Surrogate-model predictions

1. cubic ZrN (100)/cubic SrTiO$_{3}$ (110) junction: estimated r2SCAN+rVV10 (remark: this method failed a lab check: work of separation) work of separation 1.83 J/m²
2. cubic Co$_{2}$FeAl (111)/tetragonal SnF$_{4}$ (001) junction: estimated r2SCAN+rVV10 (remark: this method failed a lab check: work of separation) work of separation 1.17 J/m²
3. hexagonal Dy (10$\bar{1}$1)/orthorhombic Cu$_{3}$Sn (021) junction: estimated r2SCAN+rVV10 work of separation 2.58 J/m²
4. P63/mmc Hf(10-10) on Fm-3m SrO(100): estimated r2SCAN+rVV10 (remark: this method failed a lab check: work of separation) work of separation 1.46 J/m²
5. Pm-3m Ti3InN(100) on I-4 ZnIn2Se4(100): estimated r2SCAN+rVV10 (remark: this method failed a lab check: work of separation) work of separation 1.91 J/m²
6. P42/mnm IrO2(110) on P63/mmc Lu(0001): estimated r2SCAN+rVV10 work of separation 6.09 J/m²
7. orthorhombic SrNbO$_{3}$ (100)/monoclinic La$_{2}$Si$_{2}$O$_{7}$ (011) junction: estimated r2SCAN+rVV10 (remark: this method failed a lab check: work of separation) work of separation 1.21 J/m²
8. cubic MgTe$_{2}$ (100)/tetragonal Sr$_{4}$P$_{2}$O (001) junction: estimated r2SCAN+rVV10 work of separation 1.55 J/m²
9. cubic GeTe (110)/cubic BN (110) junction: estimated r2SCAN+rVV10 work of separation 0.33 J/m²
10. tetragonal Nb$_{5}$Se$_{4}$ (100)/cubic Al (100) junction: estimated r2SCAN+rVV10 work of separation 0.63 J/m²
11. Pb(001) on Nb2C(01−11) (anti-CdI2 structure): estimated r2SCAN+rVV10 (remark: this method has passed no lab check, and failed one on pairs that react) work of separation 1.77 J/m²
12. cubic Ni (100)/tetragonal ZrSiS (001) junction: estimated r2SCAN+rVV10 work of separation 2.66 J/m²